Machine-learning estimates, not calculations

crystal; theory; remark; work of separation [J/m²]
NiAl(110) coating on YF3(001); ML-estimated r²SCAN+rVV10; this method failed a lab check: a work of adhesion's change between two substrates; 0.64
Sb2Te(0001) [P-3m1]/Ti3O(0001) [P-31c] stack; ML-estimated r²SCAN+rVV10; -; 2.3
Al(111) coating on α-cristobalite-type SiO2(101); ML-estimated r²SCAN+rVV10; this method failed a lab check: a work of adhesion's change between two substrates; 0.26
OsSi(110) [P213]/CaZrO3(001) [Pnma] stack; ML-estimated r²SCAN+rVV10; -; 1.69
Xe(110) [Fm-3m]/NaAlF4(010) [Cmcm] stack; ML-estimated r²SCAN+rVV10; -; 0.11
FeCo(110) [Pm-3m]/ZnIn2Se4(100) [I-4] stack; ML-estimated r²SCAN+rVV10; this method failed a lab check: work of separation; 1.55
LiTl(100) [Pm-3m]/Ni3Se2(10-11) [R32] stack; ML-estimated r²SCAN+rVV10; -; 1.44
Fm-3m HfN(100) on P212121 Ag2SiO3(001); ML-estimated r²SCAN+rVV10; this method failed a lab check: work of separation; 2.33